Learned estimates of DFT results (not first-principles results)

Task: estimate the ML-r2SCAN result for Zn2ReO5H (space group P2, no. 3).
Answer: average phonon wavenumber 500 cm-1

Q: What does ML-r2SCAN+U give for SeVO3 (space group P21/c, no. 14)?
A: The average phonon wavenumber is 370 cm-1.